1. BaB2C2 (I4/mcm, tetragonal): ML-r²SCAN vibrational free energy F_vib at T = 1000 K -119 meV/atom
2. CoCrMoO6 (P42nm, tetragonal): ML-r²SCAN+U vibrational free energy F_vib at T = 1000 K -155 meV/atom
3. NaCaAlF6 (P21/m, monoclinic): ML-r²SCAN vibrational free energy F_vib at T = 1000 K -253 meV/atom
4. Ta4Fe2Se (Fd-3m, cubic): ML-r²SCAN vibrational free energy F_vib at T = 1000 K -393 meV/atom